Machine-learning estimates, not calculations

With ML-HSE06, we obtain for beryllium in place of one hafnium atom paired with a Sc_Hf substitution in monoclinic HfO2 (P21/c) (remark: shallow levels aren't counted) a transition level for -1/-3 relative to the VBM of 1.81 eV.